Properties predicted by machine learning for materials that may not exist.

[ML-r2SCAN+U+rVV10] MnIn₂I₈ in C2/m: hole mass = 2.5 m_e
[ML-HSE06 + SOC] AlAs0.1875P0.8125/In0.3125Ga0.6875As0.125P0.875 on GaAs(001) (remark: this method failed a lab check): electron barrier from the first layer into the second = 0.4 eV
[ML-HSE06 + SOC] GaAs₀.₅₆₂₅P₀.₃₁₂₅Sb₀.₁₂₅–Al₀.₈₁₂₅Ga₀.₁₈₇₅As₀.₆₂₅Sb₀.₃₇₅ heterointerface, strained to GaAs₀.₅P₀.₅ (110) (remark: this method failed a lab check): electron barrier from the first layer into the second = -0.4 eV
[ML-r2SCAN+rVV10 with HSE06 band edges] titanium monosilicide (001) on top of CaGa₄O₇(110) (remark: this method failed a lab check): electron barrier = 0.5 eV
[ML-r2SCAN+rVV10] FrCuMgSe₂ in Cmme: hole mass = 1.2 m_e
[ML-r2SCAN] FeCuSb in C2/m, neutral missing Fe atom (VFe), Fe-rich: defect formation energy = 0.3 eV
[ML-r2SCAN] Fr₅Sr₃Bi₄Zr₄O₂₄ in P-43m, neutral missing O atom (VO), O-rich: defect formation energy = 0.0 eV
[ML-HSE06 + SOC] ZnSe₁₋ₓTeₓ (x = 0.375)–CdS₁₋ₓSeₓ (x = 0.5625) heterointerface, strained to InP (001) (remark: this method failed a lab check): electron barrier from the first layer into the second = -0.9 eV
[ML-r2SCAN] HfPa4Ti2Tl2S11 in P1 (remark: without LO-TO splitting): top optical phonon = 349 cm⁻¹
[ML-r2SCAN+rVV10] FrKCu₂Cl₄ in I222: mean electron mass = 0.6 electron masses
[ML-r2SCAN] a-Co₀.₃₃B₀.₃₃Fe₀.₁₉Si₀.₁₅ (remark: a learned potential made the glass; the modulus is about 15% above a fully relaxed glass's): Young's modulus = 212 GPa
[ML-r2SCAN] amorphous As67Ga18Zr15 oxide (remark: a learned potential made the glass): static dielectric constant = 10
[ML-r2SCAN on a learned potential's paths] Zr₅GeAs₄ in I4/m, As vacancy (v_As) diffusion, path: the easiest: migration barrier = 2.4 eV
[ML-HSE06 + SOC] Al₀.₉₃₇₅Ga₀.₀₆₂₅As₀.₅₆₂₅P₀.₄₃₇₅–AlAs₁₋ₓPₓ (x = 0.0625) heterointerface, strained to GaAs (001) (remark: this method failed a lab check): electron barrier from the first layer into the second = 0.1 eV
[ML-r2SCAN] (100) Hf₃Nb₁₀FeSb surface in Aea2: work function = 3.8 eV
[ML-r2SCAN] TaTi₇WN₅ in Imm2: predicted band gap = 0.0 eV
[ML-r2SCAN+U] (010) Ti₂NiGe₃O₁₁ surface in P-1: ionization potential = 7.5 eV
[ML-r2SCAN with HSE06 band edges] La2Ni3 on F-terminated diamond(111) (remark: this method failed a lab check): electron barrier = 0.5 eV
[ML-r2SCAN] AsOsGe in P-62m: resistivity at 300 K = 67 μΩ cm
[ML-r2SCAN+rVV10] P-3m1 PtSe2(0001) on P212121 CaGeO3(001) (remark: this method failed a lab check): work of separation = 0.3 J/m²
[ML-r2SCAN+rVV10 with HSE06 band edges] LiPb(11-20) on top of Ga₂AsP(001) [zincblende (100)] (remark: this method failed a lab check): electron barrier = 1.1 eV
[ML-HSE06 on a learned potential's paths] In₆WO₁₂ in R-3, O vacancy (v_O) diffusion, ion charge: -2, path: the easiest: migration barrier = 0.9 eV
[ML-r2SCAN+rVV10] C₄H₆AgN₃O₃S in P-1: predicted band gap = 2.8 eV
[ML-r2SCAN+rVV10] amorphous Si80Co11Ca9 oxynitride with 20% N (remark: a learned potential made the glass): density = 2.7 g/cm³